These calculated values have been blurred a little, so none is exact

With approximate HSE06, we obtain for Al on Hf's site next to La on Hf's site in Hf0.5Zr0.5O2 in hafnia's polar orthorhombic form, with Hf and Zr in alternate (001) planes (remark: the host may rearrange around Al_Hf–La_Hf(+2); the host may rearrange around Al_Hf(+1); the host may rearrange around La_Hf(+1)) a stabilization energy of the pair in Al_Hf(+1) + La_Hf(+1) → Al_Hf–La_Hf(+2) of 1.33 eV.

Calculations on As_Si–V_Si pair [0] in Si (diamond-cubic, unpaired electrons: 1) with approximate r2SCAN yield a migration enthalpy (in all three dimensions) of 1.16 eV.